Estimated by a model fitted to DFT

## Pb(001) on YAlO3(001) (orthorhombic perovskite structure)
ML-r²SCAN+rVV10 results
remark: this method failed a lab check: a work of adhesion's change between two substrates
interfacial work of separation: 0.5 J/m2

## TiTc (100) on a TaMoN (001) substrate
ML-r²SCAN+rVV10 results
interfacial work of separation: 4.9 J/m2

## hexagonal GaN (10-10) on a KCl (100) substrate
ML-r²SCAN+rVV10 results
interfacial work of separation: 0.4 J/m2

## Nb (110) on a La2O2S (0001) substrate
ML-r²SCAN+rVV10 results
remark: this method failed a lab check: work of separation
interfacial work of separation: 1.6 J/m2